Estimates for ideal, clean interfaces

hexagonal Nb4AlC3 (0001) on cubic TaN (100) | surrogate r2SCAN+rVV10 | separation work 3.5 J/m^2
γ′-Cu3Al (021) on hexagonal NbSe2 (0001) | surrogate r2SCAN+rVV10 | separation work 1.2 J/m^2